the Cu host with Ba solute at T = 450 K was studied in ML-r2SCAN meta-GGA, where its grain-boundary segregation free energy ΔG_seg equals -2.3 eV.
Within ML-r2SCAN meta-GGA, a (001)-oriented surface of Ba1 Pt2 Si4 (No. 139) is found to have a r²SCAN adsorption energy of C of 3.2 eV.
A dilute Sn impurity in antimony (No. 166) was studied in ML-r²SCAN+rVV10, where its solution energy relative to the elemental solute equals 0.1 eV.
N_S in Pa1 S4 Sc1 (No. 166) was studied in ML-HSE06 hybrid DFT (remark: further charges may be stable), where its acceptor ionization energy (−/0) equals 0.1 eV.
Within ML-r²SCAN+rVV10, monolayer HfSe2 on In(101) is found to have a work per unit area to rigidly separate the interface of 0.5 J m-2.
amorphous Mg0.2Be0.8O on top of Ge was studied in ML-r²SCAN with hybrid band edges (remark: a learned potential made the glass; this method failed a lab check), where its conduction-band offset ΔE_c (Be0.8Mg0.2O1 relative to Ge) equals 3.7 eV.
Within ML-r²SCAN+rVV10, a (100)-oriented surface of Bi1 Pt1 Te2 (No. 115) is found to have an E_surf of 0.4 J m-2.
the InSb0.0625As0.9375–Ga0.3125Al0.6875Sb heterointerface, strained to InAs (001) was studied in ML-HSE06 with spin–orbit coupling (remark: this method failed a lab check), where its conduction-band offset (Al0.6875Ga0.3125Sb minus InAs0.9375Sb0.0625) equals 1.4 eV.
Cmc21 Si2N2O(100) with a Pm-3m PrB6(111) overlayer was studied in ML-r²SCAN+rVV10 (remark: this method failed a lab check), where its separation work equals 2.4 J m-2.
Fr2NpO4 (I4/mmm) was studied in ML-r2SCAN meta-GGA, where its r2SCAN high-frequency relative permittivity equals 4.0.
The interchange of one Ta atom and one V atom in Al2 Ta1 V1 (No. 139) (charge: 0) was studied in ML-r2SCAN meta-GGA, where its swap energy ΔE_swap for two nearby atoms equals 0.3 eV.
H_i in copper zinc silicon sulfide (No. 121) (in the growth limit that most favours this defect) was studied in ML-r²SCAN with HSE06 band edges (remark: further charges may be stable), where its formation energy for E_F in the middle of the band gap equals 2.1 eV.
Within ML-r²SCAN+rVV10, monolayer WSi2N4 on Au(110) is found to have a work per unit area to rigidly separate the interface of 0.5 J m-2.
Within ML-r²SCAN+rVV10 with HSE06 band edges, the P-3m1 SrZn2As2(10-11)/F-43m ThNiSn(110) interface is found to have a valence-band offset (SrZn2As2 minus ThNiSn) of -0.2 eV.
B1 H8 Li1 O2 (No. 9) was studied in ML-r²SCAN+rVV10, where its electron effective mass equals 1.1 m0.
Au5 Ba1 Pt3 (No. 63) was studied in ML-HSE06 hybrid DFT, where its predicted electronic band gap equals 0.0 eV.